Neural-network predictions for materials that may not exist

ML-r2SCAN run on Ba3Tl on amorphous ZrO2 (remark: a learned potential made the glass) finished: W_sep (unrelaxed) = 2.74 J m⁻²